Surrogate-model predictions

| crystal | system | functional | migration barrier [eV] |
|---|---|---|---|
| monoclinic hafnium oxide | $\mathrm{Ag_{i}}$ diffusion, charge state 0 | estimated r²SCAN | 2.07 |
| corundum alumina | $\mathrm{Cr_{i}}$ diffusion, charge state +1 | surrogate HSE06 | 3.08 |
| 4H-silicon carbide | diffusion of the $\mathrm{Bi_{Si}}$-$\mathrm{V_{Si}}$ complex, charge state 0 | surrogate HSE06 | 5.71 |